Approximate values from a learned model (not first-principles results).

V7CoO4F12 [Pnma] by ML-r²SCAN+U => elastic modulus 117 GPa
sodium gallate [Pnma] by ML-DFT-r2SCAN => elastic modulus 170 GPa
Cu2Te2S [C2/m] by ML-r²SCAN+rVV10 => shear sound velocity 1.59 km/s
IrPdSbO6 [P-31c] by ML-DFT-r2SCAN => MFA critical temperature Tc 319 K